Rough figures, taken from calculations and perturbed at random.

Using approximate DFT (r2SCAN), we find that the upper-bound migration barrier for 3D percolation for interstitial Ga diffusion in HfZrO₄ (#7, ordered ferroelectric, singly positive) is 2.02 eV.
If approximate DFT (r2SCAN) is used for interstitial Sn diffusion in InGaZnO₄ (#10, ordered crystalline, doubly positive) (remark: r2SCAN's barrier changed by -0.48 eV from the smaller supercell to the larger, so it may not be converged in the cell's size; In r2SCAN a form with the displaced host atom further from the guest, or the host further rearranged, lies up to 0.3 eV below the lowest compact form), the resulting upper limit of the migration energy within the (0 0 1) plane is 1.2 eV.
Approximate DFT (r2SCAN) upper-bound migration barrier for 3D percolation for interstitial W diffusion in HfSiO₄ (#141, zircon-type, doubly positive, unpaired electrons: 2): about 3.0 eV.
Note that the approximate DFT (r2SCAN) upper-bound migration barrier for 3D percolation for Al migration by the vacancy mechanism in HfO2 (Pca21, polar orthorhombic, on Hf's site, paired with a vacancy of Hf, charge -5) (remark: The guest and the vacancy have formal charges of one sign, so they may repel, and be kept together only by the definition) is about 3.63 eV.
With exchange and correlation described by approximate DFT (r2SCAN), the upper-bound migration barrier for 3D percolation for interstitial Ti diffusion in BeO (#186, wurtzite, net charge +4) (remark: In r2SCAN another form that isn't compact lies up to 0.1 eV below the one that the barrier counts from) is 1.63 eV.
Going by approximate DFT (r2SCAN), the upper-bound migration barrier for 3D percolation for Pt migration by the interstitial mechanism in ZnO (P63mc, wurtzite, charge 0) should be about 1.40 eV.
The entry for interstitial Ar diffusion in HfZrO₄ (#7, ordered ferroelectric, net charge 0) (remark: r2SCAN's barrier changed by -0.35 eV from the smaller supercell to the larger, so it may not be converged in the cell's size) records the approximate DFT (r2SCAN) upper limit of the migration energy within the (0 1 0) plane as 2.01 eV.
In the case of interstitial Zn diffusion in BeO (#186, wurtzite, net charge 0), the upper-bound migration barrier for 3D percolation from approximate DFT (r2SCAN) is about 2.3 eV.
[approximate DFT (r2SCAN)] The upper-bound migration barrier for 3D percolation for interstitial Ni diffusion in La₂O₃ (#164, hexagonal, doubly positive, unpaired electrons: 2) (remark: The lowest form's or the saddle's largest moves, in the smaller cell and then in HSE06, add up to over 0.8 Å, so HSE06's value is less sure) is 2.36 eV.
Density functional theory with approximate DFT (r2SCAN) puts the upper-bound migration barrier for 3D percolation for interstitial N diffusion in SnO (#129, tetragonal, singly negative) (remark: In r2SCAN a form with the displaced host atom further from the guest, or the host further rearranged, lies up to 0.5 eV below the lowest compact form) at about 2.3 eV.
In this work, the upper-bound migration barrier for 3D percolation for interstitial Cr diffusion in BeO (#186, wurtzite, triply positive, unpaired electrons: 3) at the approximate DFT (r2SCAN) level is about 2.40 eV.
The upper-bound migration barrier for 3D percolation for migration of the Mg_{Al}–V_{Al} pair in Al₂O₃ (#167, corundum, net charge -4) (remark: 1 of the search's elastic bands or relaxations gave no result, which could hide a lower path; The guest and the vacancy have formal charges of one sign, so they may repel, and be kept together only by the definition), according to approximate DFT (r2SCAN), is about 2.2 eV.
With approximate DFT (r2SCAN), the upper-bound migration barrier for 3D percolation for interstitial Zn diffusion in ZrO₂ (#14, monoclinic, net charge 0) is about 3.07 eV.
